Machine-learning estimates for possibly hypothetical materials (not first-principles results).

| crystal | symmetry | case | theory | remark | result |
|---|---|---|---|---|---|
| amorphous Se-Si-Ge-S (24 at.% Si, 20 at.% Ge and 7 at.% S, balance Se) | - | - | ML-r2SCAN+D3 | a learned potential made the glass | form. energy -0.24 eV atom⁻¹ |
| Ba2AlSi2 | Immm | (001) surface | ML-r2SCAN | - | γ_surf 0.40 J/m2 |
| stack with a mixed oxide of indium (50%) and thorium (50%) between amorphous SiO2 and amorphous HfO2 | - | - | ML-r2SCAN | a learned potential made the glass; this method failed a lab check; the HfO2 is largely crystalline | ΔVth -0.214 V |
| K3Ba3Cr4In4 | P2 | (100) surface | ML-r2SCAN | - | γ_surf 0.32 J/m2 |
| amorphous Se-Ge-In (17 at.% Ge and 5 at.% In, balance Se) | - | - | ML-r2SCAN | a learned potential made the glass | low-frequency dielectric constant 9.2 |
| Ba2Ge2As2Pd5 | Cmce, no. 64 | - | ML-r2SCAN | - | free-carrier plasma frequency 3.08 eV |
| Ta2TiO6 | Pnma | - | ML-r2SCAN | - | static dielectric constant κ 35.6 |
| Ca2Sc8Ir5Pt3 | I4/mmm, no. 139 | - | ML-PBEsol | - | shear modulus G 47.3 GPa |
| InW4Sb (21-30) | P6_3mc, no. 186 | - | ML-r2SCAN+rVV10 | - | γ_surf 1.93 J/m2 |
| Cr2AlTe4 | Pnma, no. 62 | - | ML-r2SCAN | - | shear modulus G 23.5 GPa |
| film of CoSi2(111) [Fm-3m] on RuAl2(111) [Fddd] | - | - | ML-r2SCAN+rVV10 | this method failed a lab check | W_sep 2.74 J/m2 |
| Mg2Pd9Ni | P4/mmm, no. 123 | - | ML-r2SCAN | - | free-carrier plasma frequency 4.34 eV |
| Mg3Nb6O11 (0001) | P-3m1, no. 164 | from the bulk band edges | ML-r2SCAN | - | E_vac − E_VBM 3.38 eV |
| 1L BiOCl supported on NiTe2 | - | - | ML-r2SCAN+rVV10 with HSE06 band edges | this method failed a lab check | Ec − EF at the interface -0.01 eV |
| LiRhTe2 (0001) | P-3m1, no. 164 | - | ML-PBEsol | - | work function φ 2.83 eV |
| SrFe(CO3)2 | P-1, no. 2 | evaluated at temperature T = 300 K | ML-r2SCAN+U | - | lattice thermal conductivity without isotope scattering 2.51 W/m-K |
| Y5In3S | P6_3/mcm, no. 193 | - | ML-r2SCAN | - | ρ(300 K) 164 micro-ohm cm |
| BaNdCrRuO6 (11-2) | P2_1, no. 4 | - | ML-r2SCAN | - | γ_surf 1.36 J/m2 |
| Ni4B3/GaAs(001) contact | - | - | ML-r2SCAN with HSE06 band edges | this method failed a lab check | Ec − EF at the interface 0.64 eV |
| SnAl3 | R-3m, no. 166 | neutral vacancy on the Sn sublattice (V(Sn)), under tin-rich conditions | ML-r2SCAN | - | formation energy 0.62 eV |
| TaMoN/Si(001) contact, with segregated Sr | - | - | ML-r2SCAN | - | γ_int 0.41 J/m2 |
| Cu5AgAl6 | P2/m | neutral Ag vacancy, Ag-rich | ML-r2SCAN | - | formation energy -0.02 eV |
| cubic Laves phase PuRu2 (111) | - | - | ML-BEEF-vdW, on RPBE's structures | - | ΔE_CO* (BEEF-vdW) -2.20 eV |
| Ba3Zn2O5 (110) | C2/c, no. 15 | from the bulk band edges | ML-r2SCAN | - | E_vac − E_VBM 3.74 eV |